ML-r2SCAN+rVV10 predicts that Cu1 F14 Sb2 (space group C2, monoclinic) has a magnetic polarization J of 0.063 T.